Within ML-r²SCAN + SOC, Cs2MgAt2Cl2 (space group I4/mmm) is found to have a r2SCAN Eg w/ SOC of 2.8 eV.
β-barium aluminum pentafluoride was studied in ML-r²SCAN + SOC, where its r2SCAN Eg w/ SOC equals 8.2 eV.
Within ML-r²SCAN + SOC, Ge36 H42 O2 (space group P-1, No. 2) is found to have a r2SCAN Eg w/ SOC of 1.0 eV.
Within ML-r²SCAN + SOC, indium orthoarsenate (space group I41/a, No. 88) is found to have a r2SCAN Eg w/ SOC of 2.4 eV.
Within ML-r²SCAN + SOC, Ba2AsNbO6 (space group C2/m) is found to have a r2SCAN Eg w/ SOC of 2.4 eV.
KCd2InO4 (space group I-42m) was studied in ML-r²SCAN + SOC, where its r2SCAN Eg w/ SOC equals 0.9 eV.
LiAlSi4O10 (space group P2/c) was studied in ML-r²SCAN + SOC, where its r2SCAN Eg w/ SOC equals 6.1 eV.
C16H17ClTa2O4 (space group P-1, No. 2) was studied in ML-r²SCAN + SOC, where its r2SCAN Eg w/ SOC equals 2.8 eV.
Ag6 O11 Sr8 (space group P-1, No. 2) was studied in ML-r²SCAN + SOC, where its r2SCAN Eg w/ SOC equals 2.1 eV.
CaZrF6 (space group Fm-3m) was studied in ML-r²SCAN + SOC, where its r2SCAN Eg w/ SOC equals 7.8 eV.
Within ML-r²SCAN + SOC, Ca4SbTe2Cl (space group I4/mmm) is found to have a r2SCAN Eg w/ SOC of 1.2 eV.
Within ML-r²SCAN + SOC, ordered Cd0.5Zn0.5O (space group Pna21, No. 33) is found to have a r2SCAN Eg w/ SOC of 0.5 eV.
Within ML-r²SCAN + SOC, Cl24 K1 Pb4 Rb3 Tl4 (space group P-31c, No. 163) is found to have a r2SCAN Eg w/ SOC of 2.0 eV.
sodium monoxide (space group Pn-3m, No. 224) was studied in ML-r²SCAN + SOC, where its r2SCAN Eg w/ SOC equals 2.2 eV.
Al4 Bi1 K3 O8 Se1 (space group P-1, No. 2) was studied in ML-r²SCAN + SOC, where its r2SCAN Eg w/ SOC equals 3.3 eV.
Na3 O3 Rb3 Sb2 Te3 (space group Pbam, No. 55) was studied in ML-r²SCAN + SOC, where its r2SCAN Eg w/ SOC equals 1.9 eV.
Ag3Li3Al2F12 (space group Ia-3d) was studied in ML-r²SCAN + SOC, where its r2SCAN Eg w/ SOC equals 3.1 eV.
Ag1 La1 O1 Se1 (space group R-3m, No. 166) was studied in ML-r²SCAN + SOC, where its r2SCAN Eg w/ SOC equals 1.6 eV.
C14H18BrCa2NO3 (space group P21, No. 4) was studied in ML-r²SCAN + SOC, where its r2SCAN Eg w/ SOC equals 3.9 eV.
Within ML-r²SCAN + SOC, Hf3Sb4Pd3Se12 (space group P21/c) is found to have a r2SCAN Eg w/ SOC of 0.4 eV.
Ca1 F5 Ga1 (space group Immm, No. 71) was studied in ML-r²SCAN + SOC, where its r2SCAN Eg w/ SOC equals 6.8 eV.
Within ML-r²SCAN + SOC, barium perrhenate (space group C2/m, No. 12) is found to have a r2SCAN Eg w/ SOC of 4.3 eV.
Within ML-r²SCAN + SOC, Al1 Cd1 Cs1 F6 (space group Imma, No. 74) is found to have a r2SCAN Eg w/ SOC of 5.4 eV.
Within ML-r²SCAN + SOC, NaTlK2Te2 (space group P-3m1) is found to have a r2SCAN Eg w/ SOC of 1.6 eV.